Machine-learning estimates, not calculations

formula	system	theory	remark	transition level for +2/+1 relative to the VBM [eV]
wurtzite GaN	first-neighbour pair formed by Mn occupying one Ga site and one Hf atom in place of a host Ga atom	ML-HSE06	shallow levels aren't counted	0.41